Machine-learning estimates, not calculations

Within ML-DFT-HSE06, the calcium-sulfur pair (Ca_Si–S_O) in α-quartz silica [No. 154] is found to have a binding energy (positive if they attract) (Ca_Si(0) + S_O(0) → Ca_Si–S_O(0)) of 3.74 eV.
Ti on Ga's site next to interstitial F in beta-Ga2O3 [C2/m] was studied in ML-predicted DFT-HSE06, where its binding energy (positive if they attract) (Ti_Ga(+1) + F_i(-1) → Ti_Ga–F_i(0)) equals 0.86 eV.
A vacancy of N next to interstitial Na in wurtzite AlN [P63mc] was studied in ML-estimated DFT-HSE06, where its binding energy (positive if they attract) (v_N(-2) + Na_i(+1) → v_N–Na_i(-1)) equals 2.75 eV.
The iodine-hydrogen pair (I_O–Hᵢ) in baddeleyite-type hafnium oxide was studied in estimated DFT-HSE06, where its binding energy (positive if they attract) (I_O(+3) + H_i(+1) → I_O–H_i(+4)) equals -0.23 eV.
Within surrogate DFT-HSE06, the scandium-nickel pair (Sc_Zn–Niᵢ) in wurtzite zinc oxide [No. 186] is found to have a binding energy (positive if they attract) (Sc_Zn(+1) + Ni_i(+1) → Sc_Zn–Ni_i(+2)) of -0.55 eV.
The arsenic-lithium pair (As_C–Liᵢ) in zinc blende silicon carbide was studied in surrogate DFT-HSE06, where its binding energy (positive if they attract) (As_C(+1) + Li_i(+1) → As_C–Li_i(+2)) equals -0.27 eV.
Within surrogate DFT-HSE06, Ca on Zr's site next to Li on Zr's site in monoclinic ZrO2 [P21/c] is found to have a binding energy (positive if they attract) (Fermi level at mid-gap) of -0.87 eV.
Within estimated DFT-HSE06, the aluminum-antimony pair (Al_Hf–Sb_Zr) in HZO [No. 7] (alloy in an ordered configuration) is found to have a binding energy (positive if they attract) (Fermi level at the conduction band's bottom) of 0.03 eV.
The beryllium-tellurium pair (Be_Ga–Te_N) in wurtzite gallium nitride was studied in ML-estimated DFT-HSE06, where its binding energy (positive if they attract) (Be_Ga(-1) + Te_N(+1) → Be_Ga–Te_N(0)) equals 1.55 eV.
Within ML-DFT-HSE06, the boron-hydrogen pair (B_Al–Hᵢ) in alpha-alumina [No. 167] is found to have a binding energy (positive if they attract) (B_Al(+1) + H_i(+1) → B_Al–H_i(+2)) of 0.34 eV.
The chlorine-zirconium pair (Cl_O–Zr_Ti) in anatase titanium dioxide [No. 141] was studied in surrogate DFT-HSE06, where its binding energy (positive if they attract) (Cl_O(+1) + Zr_Ti(0) → Cl_O–Zr_Ti(+1)) equals -0.19 eV.
The calcium-fluorine pair (Ca_Al–F_As) in zinc blende aluminum arsenide [No. 216] was studied in ML-estimated DFT-HSE06, where its binding energy (positive if they attract) (Ca_Al(-1) + F_As(+2) → Ca_Al–F_As(+1)) equals 2.03 eV.
Within surrogate DFT-HSE06, the lithium-nitrogen pair (Li_Mo–N_S) in molybdenite (molybdenum disulfide) [No. 194] is found to have a binding energy (positive if they attract) (Li_Mo(-1) + N_S(0) → Li_Mo–N_S(-1)) of 0.6 eV.
Within ML-DFT-HSE06, the boron-strontium pair (B_Be–Sr_Be) in wurtzite beryllium oxide is found to have a binding energy (positive if they attract) (B_Be(-3) + Sr_Be(-2) → B_Be–Sr_Be(-5)) of 1.01 eV.
Within ML-estimated DFT-HSE06, Ca on Y's site next to interstitial Mn in cubic Y2O3 [Ia-3] is found to have a binding energy (positive if they attract) (Ca_Y(-1) + Mn_i(+4) → Ca_Y–Mn_i(+3)) of 1.64 eV.
Within ML-predicted DFT-HSE06, the aluminum-potassium pair (Al_In–Kᵢ) in bixbyite indium oxide is found to have a binding energy (positive if they attract) (between neutral defects) of 0.27 eV.
Within estimated DFT-HSE06, interstitial Be next to interstitial Cr in zinc-blende ZnS [F-43m] is found to have a binding energy (positive if they attract) (Be_i(0) + Cr_i(0) → Be_i–Cr_i(0)) of 0.83 eV.
The nitrogen-tellurium pair (N_Ge–Te_Ge) in diamond-cubic germanium was studied in surrogate DFT-HSE06, where its binding energy (positive if they attract) (between neutral defects) equals 2.14 eV.
Within ML-estimated DFT-HSE06, the magnesium-niobium pair (Mg_Si–Nb_Si) in β-silicon nitride [No. 176] is found to have a binding energy (positive if they attract) (Fermi level at the valence band's top) of 0.75 eV.
I on N's site next to O on N's site in h-BN [P63/mmc] was studied in ML-predicted DFT-HSE06, where its binding energy (positive if they attract) (I_N(0) + O_N(0) → I_N–O_N(0)) equals 0.93 eV.
Within estimated DFT-HSE06, the calcium-indium pair (Ca_La–In_La) in rhombohedral lanthanum aluminate is found to have a binding energy (positive if they attract) (Ca_La(-1) + In_La(0) → Ca_La–In_La(-1)) of 0.02 eV.
Within ML-estimated DFT-HSE06, the gallium-tungsten pair (Ga_O–W_Ga) in IGZO [No. 10] (alloy in an ordered configuration) is found to have a binding energy (positive if they attract) (Ga_O(-1) + W_Ga(+2) → Ga_O–W_Ga(+1)) of 2.06 eV.
Within ML-DFT-HSE06, the cobalt-nitrogen pair (Coᵢ–Nᵢ) in diamond cubic silicon is found to have a binding energy (positive if they attract) (Co_i(+1) + N_i(-1) → Co_i–N_i(0)) of 1.56 eV.
Within ML-predicted DFT-HSE06, the vacancy-chlorine pair (V_Hf–Clᵢ) in zircon-type hafnium silicate is found to have a binding energy (positive if they attract) (v_Hf(0) + Cl_i(+1) → v_Hf–Cl_i(+1)) of 3.53 eV.
Within surrogate DFT-HSE06, the silicon-lithium pair (Si_As–Liᵢ) in zinc blende gallium arsenide is found to have a binding energy (positive if they attract) (Si_As(-1) + Li_i(+1) → Si_As–Li_i(0)) of 0.37 eV.
Within ML-estimated DFT-HSE06, Mg on Si's site next to Se on N's site in Si2N2O [Cmc21] is found to have a binding energy (positive if they attract) (Mg_Si(0) + Se_N(+1) → Mg_Si–Se_N(+1)) of 1.57 eV.
The oxygen-vacancy pair (O_Ge–V_Ge) in zinc blende SiGe (alloy in an ordered configuration) was studied in ML-estimated DFT-HSE06, where its binding energy (positive if they attract) (O_Ge(0) + v_Ge(-1) → O_Ge–v_Ge(-1)) equals 1.7 eV.